Estimated by a model fitted to DFT

surrogate r²SCAN predicts that vacancy-assisted diffusion of substitutional Ru on Si sites in SiC (No. 186) (4H, neutral charge state) has a migration barrier of 4.46 eV.